Approximate values: calculated results with some random noise added.

[approximate HSE06] The (0/-) thermodynamic transition level below the conduction band edge for zinc replacing copper (Zn$_{Cu}$) in cuprite (Cu$_{2}$O) is about -0.1 eV.
Note that the approximate HSE06 donor ionization energy (+/0) for F on O's site next to a vacancy of O in alpha-quartz SiO2 (P3221) is 2.55 eV.
The entry for a calcium–fluorine defect pair (Ca$_{Zr}$–F$_{i}$) in monoclinic ZrO$_{2}$ (remark: Ca_Zr–F_i(-1) can rearrange into a lower defect; the host may rearrange around Ca_Zr–F_i(-1); Ca_Zr–F_i can rearrange into a lower defect) records the approximate HSE06 (-/3-) thermodynamic transition level below the conduction band edge as about 2.99 eV.
Method: approximate HSE06; property: (0/-) thermodynamic transition level below the conduction band edge; structure: a boron–yttrium defect pair (B$_{Si}$–Y$_{Hf}$) in hafnon (HfSiO$_{4}$); value: about 5.9 eV.
The approximate HSE06 functional places the donor ionization energy (+/0) for vanadium (V, which isn't a vacancy) on Si's site in 4H-SiC (P63mc) at 1.5 eV.
Approximate HSE06 puts the donor ionization energy (+/0) for an oxygen divacancy (Va$_{O}$–Va$_{O}$) in rhombohedral LaAlO$_{3}$ (R$\bar{3}$c) at about 1.36 eV.
Approximate HSE06 predicts the (0/2-) thermodynamic transition level below the conduction band edge for a carbon–chlorine defect pair (C$_{Al}$–Cl$_{O}$) in corundum (Al$_{2}$O$_{3}$) (remark: C_Al–Cl_O(-2) can rearrange into a lower defect; C_Al–Cl_O(-2) has rearranged away from the named sites; C_Al–Cl_O can rearrange into a lower defect) to be 3.01 eV.
The approximate HSE06 prediction for the (2-/4-) thermodynamic transition level below the conduction band edge of an oxygen–oxygen defect pair (O$_{i}$–O$_{i}$) in InGaZnO$_{4}$ (P2/m, an ordered alloy) (remark: O_i–O_i(-4) may not be converged; at or just beyond a band edge in HSE06) is about -0.08 eV.
For a niobium–nitrogen defect pair (Nb$_{Hf}$–N$_{i}$) in monoclinic HfO$_{2}$ (P2$_{1}$/c) (remark: Nb_Hf–N_i(-2) can rearrange into a lower defect; Nb_Hf–N_i can rearrange into a lower defect), the (0/2-) thermodynamic transition level below the conduction band edge at the approximate HSE06 level of theory is 1.49 eV.
